Surrogate-model predictions

| Crystal | Method | Remark | Work of interfacial separation [J/m2] |
|---|---|---|---|
| orthorhombic V$_{2}$B$_{3}$(111) with a cubic YSe(100) overlayer | ML-predicted r2SCAN+rVV10 | - | 2.12 |
| bcc Mo(100) with a tetragonal NbPd$_{3}$(001) overlayer | ML-predicted r2SCAN+rVV10 | - | 4.9 |
| cubic KMgF$_{3}$(100) with a fcc Pt(100) overlayer | ML-predicted r2SCAN+rVV10 | this method failed a lab check: work of separation | 0.61 |
| Fm-3m ZrC(100) on Pnna GeAsSe(001) | ML-predicted r2SCAN+rVV10 | this method failed a lab check: work of separation | 0.5 |
| pyrochlore Bi$_{2}$Ru$_{2}$O$_{7}$(111) with a C15 HfMo$_{2}$(100) overlayer | ML-predicted r2SCAN+rVV10 | - | 4.66 |
| tetragonal AlGaAs$_{2}$(100) [zincblende (110)] with a cubic CdTe(110) overlayer | ML-predicted r2SCAN+rVV10 | - | 0.55 |
| tetragonal BaMoO$_{4}$(001) with an orthorhombic InVO$_{4}$(011) overlayer | ML-predicted r2SCAN+rVV10 | - | 0.99 |
| ε-ZnO$_{2}$H$_{2}$(101) with a tetragonal Mo$_{5}$Ge$_{3}$(100) overlayer | ML-predicted r2SCAN+rVV10 | this method failed a lab check: work of separation | 1.27 |
| Fm-3m VH2(111) on P63/mmc ZrNi3(0001) | ML-predicted r2SCAN+rVV10 | - | 3.16 |
| monoclinic ZnWO$_{4}$(010) with a tetragonal Zr$_{9}$S$_{2}$(001) overlayer | ML-predicted r2SCAN+rVV10 | this method failed a lab check: work of separation | 2.64 |
| Pnnm FeP2(101) on I-42m Cu2WS4(001) | ML-predicted r2SCAN+rVV10 | - | 0.69 |
| I4/mcm Zr2Si(211) on P4/nmm LaOF(101) | ML-predicted r2SCAN+rVV10 | this method failed a lab check: work of separation | 1.42 |